# Machine-learning estimates for real and hypothetical materials (not simulated directly)

formula	method	remark	ideal work of separation [J/m^2]
film of orthorhombic SiS$_2$(010) on tetragonal HfO$_2$(100), coincidence cell 2	ML-r2SCAN+rVV10	this method failed a lab check	0.37
film of cubic GaSb(111)A on cubic Lu$_2$O$_3$(110)	ML-r2SCAN+rVV10	this method failed a lab check	0.92
I41/amd MoB(001) on R-3m Ba2NF(10-14)	ML-r2SCAN+rVV10	this method failed a lab check	1.43
film of trigonal BaMg$_2$P$_2$(0001) on cubic AlAs(110), coincidence cell 2	ML-r2SCAN+rVV10	this method failed a lab check	0.82
film of hexagonal MoTe$_2$(0001) on tetragonal Ba$_2$HfS$_4$(001)	ML-r2SCAN+rVV10	this method failed a lab check	0.35
film of cubic Ca(100) on rhombohedral Y$_2$C(0001)	ML-r2SCAN+rVV10	this method failed a lab check	1.32
film of cubic RhSi(100) on fcc Al(111)	ML-r2SCAN+rVV10	this method failed a lab check	2.41
film of orthorhombic CuTe(001) on cubic Si(100)	ML-r2SCAN+rVV10	this method failed a lab check	0.75
film of CsCl-type HoHg(100) on rhombohedral Cs$_2$O(0001)	ML-r2SCAN+rVV10	this method failed a lab check	0.32
film of fcc Pb(110) on orthorhombic GeS(100)	ML-r2SCAN+rVV10	this method failed a lab check	0.45
film of cubic Ar(111) on rock-salt MgO(100)	ML-r2SCAN+rVV10	this method failed a lab check	0.15
film of cubic Mo$_3$Ga(100) on tetragonal ZnSiAs$_2$(110)	ML-r2SCAN+rVV10	this method failed a lab check	2.65
film of hexagonal WB$_2$(0001) on cubic Si(111), coincidence cell 2	ML-r2SCAN+rVV10	this method failed a lab check	4.10
film of orthorhombic PdSi(011) on tetragonal ZnGa$_2$S$_4$(100), coincidence cell 2	ML-r2SCAN+rVV10	this method failed a lab check	1.02
film of cubic Ir(111) on monoclinic In$_2$Ge$_2$O$_7$(010)	ML-r2SCAN+rVV10	this method failed a lab check	1.67
film of trigonal NiTe$_2$(0001) on C40 TaGe$_2$(0001)	ML-r2SCAN+rVV10	this method failed a lab check	1.43
film of CsCl-type TmTl(110) on cubic Rb$_2$S(111)	ML-r2SCAN+rVV10	this method failed a lab check	0.49
film of cubic GaAs(110) on tetragonal TiAl(001)	ML-r2SCAN+rVV10	this method failed a lab check	3.09
film of tetragonal HgCdTe$_2$(100) [zincblende (110)] on orthorhombic ZnSb(100)	ML-r2SCAN+rVV10	this method failed a lab check	0.55
film of fcc Pt(111) on tetragonal RbAgO(101)	ML-r2SCAN+rVV10	this method failed a lab check	1.00
film of fcc Co(100) on orthorhombic SrHfO$_3$(010)	ML-r2SCAN+rVV10	this method failed a lab check	1.72
film of cubic SrF$_2$(110) on orthorhombic BiInO$_3$(100)	ML-r2SCAN+rVV10	this method failed a lab check	0.76
film of body-centered tetragonal In(001) on tetragonal TeO$_2$(101)	ML-r2SCAN+rVV10	this method failed a lab check	0.59
film of tetragonal Hf$_3$Si$_2$(110) on spinel ZnAl$_2$S$_4$(110)	ML-r2SCAN+rVV10	this method failed a lab check	2.46
film of tetragonal BiOCl(001) on SmS(100) [Fm$\bar{3}$m]	ML-r2SCAN+rVV10	this method failed a lab check	0.82
film of cubic Rb$_3$AuO(110) on α-BiNbO$_4$(110)	ML-r2SCAN+rVV10	this method failed a lab check	1.02
R-3m Sr2NI(10-14) on I222 Ag2BaSnSe4(010)	ML-r2SCAN+rVV10	this method failed a lab check	0.45
P42/mnm MgF2(100) on Fm-3m Cs2ZrCl6(110)	ML-r2SCAN+rVV10	this method failed a lab check	0.27
film of C49 ZrSi$_2$(021) on tetragonal MgH$_2$(100)	ML-r2SCAN+rVV10	this method failed a lab check	1.06
film of cubic BP(110) on trigonal HfSe$_2$(0001)	ML-r2SCAN+rVV10	this method failed a lab check	0.25
film of cubic RbBr(100) on trigonal CaSb$_2$O$_6$(10$\bar{1}$2)	ML-r2SCAN+rVV10	this method failed a lab check	0.47
film of tetragonal Ga$_2$AsP(001) [zincblende (100)] on cubic Si(100), coincidence cell 2	ML-r2SCAN+rVV10	this method failed a lab check	1.83